Approximate values from a learned model for materials that may not exist

[ML-r²SCAN with HSE06's shift] amorphous HfOxNy (N/(N+O) = 0.6) (remark: a learned potential made the glass; this method failed a lab check): n (λ = 633 nm) = 2.556